Estimated by a model fitted to DFT

surrogate r2SCAN+rVV10 gives a tetragonal MoSi2 (110)/hexagonal Tm (0001) stack a work of separation of 3.66 J/m².